Values estimated by a neural network for real and hypothetical materials (not first-principles results):

RbPrSiSe4 in P2_1 / ML-r2SCAN+rVV10 / K_0: 23.4 GPa
scandium gallium oxide Sc2GaO4 in Pc / ML-r2SCAN (remark: without LO-TO splitting) / maximum zone-center phonon frequency (no LO-TO splitting): 691 1/cm